Machine-learning estimates, not calculations

compound  theory  remark  work of separation [J/m²]
TiSi(110) (FeB type)–Sr(001) interface  ML-predicted r²SCAN+rVV10  this method has passed no lab check, and failed one on pairs that react  1.53
AcH2(110)/CaZnF4(112) interface  ML-predicted r²SCAN+rVV10  this method failed a lab check: work of separation  1.31
I4/mcm W2B(101) on Pnma SrNbO3(010)  ML-predicted r²SCAN+rVV10  -  3.5
TaSi2(0001)/BaGeF6(11-20) interface  ML-predicted r²SCAN+rVV10  this method failed a lab check: work of separation  0.75
Ti(10-10)/TiSi2(010) (Fddd) interface  ML-predicted r²SCAN+rVV10  -  4.55
TaAs2(10-1)/ThGe(100) interface  ML-predicted r²SCAN+rVV10  -  1.46
PdAs2(100)/CrB(010) interface  ML-predicted r²SCAN+rVV10  -  3.08
CuRhO2(10-14)/PdS(110) interface  ML-predicted r²SCAN+rVV10  -  0.95
Pt(111)/InSb(100) interface  ML-predicted r²SCAN+rVV10  this method failed a lab check: work of separation  2.5
TaGe2(0001)/ErNiSb(110) interface  ML-predicted r²SCAN+rVV10  this method failed a lab check: work of separation  2.51
Ni2B(110)/ScNi2(111) interface  ML-predicted r²SCAN+rVV10  -  4.3
Ca(001) on NiSi(011) (MnP structure)  ML-predicted r²SCAN+rVV10  this method has passed no lab check, and failed one on pairs that react  2.36
Nb2C(100)/OsAl2(001) interface  ML-predicted r²SCAN+rVV10  this method failed a lab check: work of separation  3.87
SrSn2As2(0001)/InAs(111)A interface  ML-predicted r²SCAN+rVV10  this method failed a lab check: work of separation  0.74
FePt(100)/Zr5Al3C(10-11) interface  ML-predicted r²SCAN+rVV10  -  4.09
Pm-3m TiIr3(111) on Fm-3m ScSe(100)  ML-predicted r²SCAN+rVV10  -  2.49
FeNi3(100)/trigonal GeO2(10-11) interface  ML-predicted r²SCAN+rVV10  this method failed a lab check: work of separation  2.22
CsH(100)/BaAgP(10-10) interface  ML-predicted r²SCAN+rVV10  -  0.73
Mo(110)/ZrSiO4(110) interface  ML-predicted r²SCAN+rVV10  this method failed a lab check: work of separation  1.65
BaPd(010)/Hf2Si(211) interface  ML-predicted r²SCAN+rVV10  -  1.71
CoAl(100)/Rb2HgO2(001) interface  ML-predicted r²SCAN+rVV10  this method failed a lab check: work of separation  0.29
Mo3Ge(100)/ScPt3(100) interface  ML-predicted r²SCAN+rVV10  -  4.23
Tm(0001)/Co2Al9(011) interface  ML-predicted r²SCAN+rVV10  -  3.2
RbDyO2(0001)/MgSiAs2(100) interface  ML-predicted r²SCAN+rVV10  -  0.38
NbC(001) (rock salt type)–Bi(0001) interface  ML-predicted r²SCAN+rVV10  this method has passed no lab check, and failed one on pairs that react  0.72
ZnO(10−10) (wurtzite type)–Tl(0001) interface  ML-predicted r²SCAN+rVV10  this method failed a lab check: a work of adhesion's change between two substrates  0.77
NbO(100)/CaMg2As2(10-11) interface  ML-predicted r²SCAN+rVV10  this method failed a lab check: work of separation  1.34
Ni(001) on TaSi2(10−11) (C40 structure)  ML-predicted r²SCAN+rVV10  this method has passed no lab check, and failed one on pairs that react  4.68
LiGaO2(100) (β-NaFeO2 type)–Al3Sc(111) interface  ML-predicted r²SCAN+rVV10  this method failed a lab check: a work of adhesion's change between two substrates  2.36
GaPO4(10-12)/trigonal GeO2(10-11) interface  ML-predicted r²SCAN+rVV10  -  1.68
P21/m Pt6Si5(001) on Cmcm ScSi(010)  ML-predicted r²SCAN+rVV10  -  2.99
BaMg2As2(10-11)/cubic C(111) interface  ML-predicted r²SCAN+rVV10  -  1.2